Predictions of a model fitted to DFT for materials that may not exist (not calculations).

According to ML-HSE06 with spin-orbit coupling where it matters, Ga5Al5Sb8As2 (P2) (carriers: both) has a CBM effective mass of 0.176 m_0.
According to ML-HSE06 + spin-orbit coupling, the InGaAs (In fraction 0.5625)/InAsP (P fraction 0.375) heterojunction, coherently strained to (110)-oriented InP (remark: this method failed a lab check) has a CBM of InAs₀.₆₂₅P₀.₃₇₅ relative to In₀.₅₆₂₅Ga₀.₄₃₇₅As of 0.08 eV.
According to ML-r²SCAN, the (101̄) CoFe₂ surface (No. 12) has an E_vac − E_F of 4.22 eV.
According to ML-r2SCAN+rVV10 with HSE06 band edges, Fddd TiGe2(010) on R-3c LaAlO3(11-20) (remark: this method failed a lab check) has an E_c − E_F at the interface of 1.38 eV.
According to ML-r²SCAN, AlBe₃Ta₂ (No. 194) has an estimated band gap of 0.00 eV.
At the ML-r2SCAN+rVV10 with HSE06 band edges level, the tetragonal NaMgAs(101)/orthorhombic silicon disulfide (100) heterojunction shows a VBM of NaMgAs relative to SiS₂ of 3.32 eV.
According to ML-HSE06 + spin-orbit coupling, the InAlAs (In fraction 0.5625)/ZnSeTe (Te fraction 0.5625) heterojunction, coherently strained to (001)-oriented ZnTe (remark: this method failed a lab check) has a CBM of ZnSe₀.₄₃₇₅Te₀.₅₆₂₅ relative to In₀.₅₆₂₅Al₀.₄₃₇₅As of 0.54 eV.
According to ML-r²SCAN, zinc oxide (0001̄) contacted by platinum digermanide has a specific interface energy γ_i of 1.13 J m-2.
According to ML-r2SCAN+rVV10 with HSE06 band edges, the hexagonal gallium nitride (112̄0)/monoclinic aluminum niobate (201̄) heterojunction, coincidence cell 3 has a VBM of GaN relative to AlNbO₄ of 1.05 eV.
At the ML-r2SCAN+rVV10 level, single-layer α-In₂Se₃ (octahedral indium down) in contact with titanium nitride (110) shows an unrelaxed separation energy per unit area of 3.06 J m-2.
At the ML-r²SCAN level, Cd3AlTi4N7 (P3m1) shows an E_form of -1.22 eV atom⁻¹.
According to ML-r²SCAN, dilute-limit Ge incorporation in Ga (No. 141) has a heat of solution with respect to the pure elemental solute of 0.54 eV.